We used a machine-learned model to estimate what the named method would give for every value below; these are not calculations or measurements. Some random noise has been added.

Here the sequential binding energy (energy with which the preformed neutral cluster holds one further neutral interstitial) for a vacancy with three Se on neighbouring lattice sites in germanium with the Au interstitial attached is given by surrogate HSE06 as about 2.8 eV.
System: a dopant-vacancy complex of composition Bi4V in Si (Fd-3m) with an interstitial Pt atom attached; functional: surrogate HSE06; capture energy (drop in energy on adding one neutral interstitial to the neutral cluster): about 0.6 eV.
Method: surrogate HSE06; property: trap binding energy (last interstitial only, all species neutral, positive if trapped); structure: a single Ta interstitial bound to the GaV cluster in silicon; value: 3.3 eV.
Within the surrogate HSE06 approximation, the pair stabilization energy (energy saved by combining two neutral defects into a neutral complex) for silicon containing substitutional Sc on the Si site and substitutional Sn on the Si site as nearest neighbours takes the value about 0.37 eV.
The surrogate HSE06 functional places the neutral-pair binding energy for a substitutional Na atom next to an extra Li atom between lattice sites in germanium at 1.57 eV.
According to surrogate HSE06, the interstitial trapping energy for the complex formed when the Ta_i defect joins the dopant-decorated vacancy InV in germanium (remark: all defects neutral) equals 2.3 eV.
For reference, the surrogate HSE06 binding energy of the added interstitial for Cu at an interstitial site bound to a single CV defect in germanium (remark: all defects neutral) is 4.2 eV.
Note on the complex formed when the Al_i defect joins the Sn3V complex in silicon (remark: all defects neutral): incremental interstitial binding energy with surrogate HSE06 is 3.22 eV.
Result for the nearest-neighbour configuration of substitutional Ba on the Ge site and W at a site normally held by Ge in germanium, surrogate HSE06 level, neutral-pair binding energy (positive when the pair is more stable than its separate neutral parts): about 1.8 eV.
For the defect binding energy (pair and separate parts all uncharged, positive means bound) of F substituting for Si immediately neighbouring one Cr atom in place of a host Ge atom in SiGe, ordered as zinc blende (the real alloy is random), surrogate HSE06 yields about 1.86 eV.
Using surrogate HSE06, we find that the total neutral-cluster binding energy for the dopant-decorated vacancy ZnP3V in germanium is 5.4 eV.
Surrogate HSE06 puts the total binding energy (energy released on assembling the neutral cluster from isolated neutral defects) for a single S2B2V defect in silicon at 6.7 eV.
Within surrogate HSE06, the binding energy (drop in energy from two distant neutral defects to one neutral pair) for an interstitial Al atom and the Al_Ge substitutional defect on neighbouring sites in Ge comes to 1.6 eV.
The entry for the Sr_Ge substitutional defect and one Sc atom in an interstitial position on neighbouring sites in SiGe (F-43m) records the surrogate HSE06 complex binding energy (sum of the two neutral formation energies minus that of the neutral pair) as 2.9 eV.
